Learned estimates of DFT results for materials that may not exist (not calculations)

With ML-r2SCAN, we obtain for RhAu2Zn4 in I4/mmm, no. 139 a plasma frequency of 5.95 eV.
Calculations on KRh4Ga5 in P4/nmm, no. 129 with ML-r²SCAN+rVV10 yield a bulk modulus of 49.3 GPa.
Calculations on Au(001) on CeO2(110) (fluorite structure) with ML-r²SCAN+rVV10 with HSE06 band edges yield an electron barrier of 1.36 eV.
Calculations on Si(100) covered by ZrVSi with ML-r²SCAN with HSE06 band edges (remark: this method failed a lab check) yield an electron barrier of 0.30 eV.
With an ML model of a dielectric-dependent hybrid + spin-orbit coupling, we obtain for the LaLuO3/KSbO3 interface (substrate: KTaO3(001)) (remark: this method failed a lab check) an electron barrier from the first layer into the second of -4.04 eV.
With ML-r2SCAN, we obtain for C solute in Pt at 650 K a free energy of segregation to grain boundaries of -0.34 eV.
With ML-r2SCAN, we obtain for Al2SiAs2Se2 in P-42m, no. 111 a static permittivity of 9.8.
Calculations on Ga at infinite dilution in fcc metallic rhodium with ML-r2SCAN yield a heat of solution from its element of -1.23 eV.
With ML-r²SCAN+rVV10, we obtain for the (3 0 1) Ba2Ce7Th2O20 surface in P2_1/m, no. 11 an ionization energy of 5.68 eV.
Calculations on Ra2Ca3Sn5As6N4 in I4/mmm, no. 139 with ML-r²SCAN+rVV10 yield a mean linear thermal expansion at 300 K of 12.2 ppm/K.
Calculations on MgGa2SiN4 in C2/m, no. 12 with ML-TASK yield an estimated band gap of 3.76 eV.
Calculations on the (103) surface of MgAl2GeAs4 in I-42m with ML-r2SCAN yield a surface energy of 0.86 J/m2.